Machine-learning estimates, not calculations

Formula; Method; Ideal work of separation (W_sep) [J m-2]
R-3m B13C2(01-12) on I4/mmm TiAl3(112); estimated r2SCAN+rVV10; 4.32